Estimated by a model fitted to DFT

crystal & theory & remark & result \\
\hline
CuAu(101)/CoGa(110) & ML-estimated r2SCAN+rVV10 & - & ideal work of separation (W_sep) 2.7 J m⁻² \\
Mg(0001)/KPrS₂(0001) & ML-estimated r2SCAN+rVV10 & this method failed a lab check: work of separation & ideal work of separation (W_sep) 0.21 J m⁻² \\
Re(101̄0)/Ti₃AlC₂(0001) & ML-estimated r2SCAN+rVV10 & - & ideal work of separation (W_sep) 5.38 J m⁻² \\
Pm-3m Ti3AlC(100) on R-3m GaGeTe(0001) & ML-estimated r2SCAN+rVV10 & this method failed a lab check: work of separation & ideal work of separation (W_sep) 0.99 J m⁻² \\
Hf(0001) on an anti-rutile-type Ti₂N(111) substrate & ML-estimated r2SCAN+rVV10 & this method has passed no lab check, and failed one on pairs that react & separation work 3.63 J m⁻² \\
GaSb(100)/LaP(100) & ML-estimated r2SCAN+rVV10 & - & ideal work of separation (W_sep) 1.16 J m⁻² \\
P6322 Ni3N(0001) on C2/m TiO(001) & ML-estimated r2SCAN+rVV10 & - & ideal work of separation (W_sep) 3.62 J m⁻² \\
LaSn₃(110)/ZrRu(110) & ML-estimated r2SCAN+rVV10 & - & ideal work of separation (W_sep) 3 J m⁻² \\
LaMg(100)/Sc₂Te₃(001) & ML-estimated r2SCAN+rVV10 & this method failed a lab check: work of separation & ideal work of separation (W_sep) 1.45 J m⁻² \\
TbHg(110)/TiSi(001) & ML-estimated r2SCAN+rVV10 & - & ideal work of separation (W_sep) 2.3 J m⁻² \\
LaYO₃(100)/BeS(110) & ML-estimated r2SCAN+rVV10 & - & ideal work of separation (W_sep) 1.44 J m⁻² \\
Ni(111) on a X1 oxyorthosilicate-type La₂SiO₅(100) substrate & ML-estimated r2SCAN+rVV10 & this method failed a lab check: a work of adhesion's change between two substrates & separation work 1.22 J m⁻² \\
ThCu₂P₂(0001)/BeTe(111)B & ML-estimated r2SCAN+rVV10 & - & ideal work of separation (W_sep) 1.07 J m⁻² \\
Co₂B(211)/ZrN(100) & ML-estimated r2SCAN+rVV10 & - & ideal work of separation (W_sep) 3.05 J m⁻² \\
Cmcm LaRh(010) on P41212 SiO2(001) & ML-estimated r2SCAN+rVV10 & this method failed a lab check: work of separation & ideal work of separation (W_sep) 2.2 J m⁻² \\
CoB(110)/SnO(001) & ML-estimated r2SCAN+rVV10 & this method failed a lab check: work of separation & ideal work of separation (W_sep) 1.82 J m⁻² \\
Cu₂SiSe₃(010)/Na₃OCl(110) & ML-estimated r2SCAN+rVV10 & - & ideal work of separation (W_sep) 0.35 J m⁻² \\
Rh(111) on a BN(110) (zinc blende type) substrate & ML-estimated r2SCAN+rVV10 & this method failed its lab check & separation work 2.09 J m⁻² \\
Ba₂Nb₅O₉(001)/PaN(111) & ML-estimated r2SCAN+rVV10 & - & ideal work of separation (W_sep) 2.83 J m⁻² \\
Ti₃AlN(100)/TiB(001) & ML-estimated r2SCAN+rVV10 & - & ideal work of separation (W_sep) 5.62 J m⁻² \\
ZrSiSe(001)/In₂O₃(100) & ML-estimated r2SCAN+rVV10 & this method failed a lab check: work of separation & ideal work of separation (W_sep) 0.99 J m⁻² \\
P4/mmm FePt(001) on I41/amd TiO2(112) & ML-estimated r2SCAN+rVV10 & this method failed a lab check: work of separation & ideal work of separation (W_sep) 1.9 J m⁻² \\
LaZn(111)/NaRhO₂(0001) & ML-estimated r2SCAN+rVV10 & this method failed a lab check: work of separation & ideal work of separation (W_sep) 1.77 J m⁻² \\
HfPdSn(100)/AgLaOS(001) & ML-estimated r2SCAN+rVV10 & - & ideal work of separation (W_sep) 2.14 J m⁻² \\